Surrogate-model predictions

Formula	System	Method	Result
m-HfO₂	defect pair of substitutional sulfur on the oxygen site and a nickel interstitial	ML-predicted HSE06	pair binding energy for Fermi level at the host's own trapped hole's level (isolated defects minus complex) -3.66 eV
3C-SiC	Asᵢ diffusion, q=+3	ML-r2SCAN	migration barrier 3.48 eV